{"formula": "tin tungsten oxide (SnWO₅)", "sg": "P4/n", "xc": "ML-DFT-r2SCAN", "ΔEf [eV per atom]": -2.00}
{"formula": "Zr-Cu-Ni-Ru compound Zr₆Cu₄NiRu", "sg": "P3̄m1", "xc": "ML-DFT-r2SCAN", "K0 [GPa]": 136}
{"formula": "amorphous Cu72Al15Zr13", "xc": "ML-DFT-r2SCAN", "remark": "a learned potential made the glass", "mass density (ρ) [g/cm³]": 7.57}
{"formula": "Hf-Au-In compound Hf₂AuIn", "sg": "P4/mmm", "case": "(1 1 0) surface plane", "xc": "ML-DFT-r2SCAN", "work function [eV]": 3.97}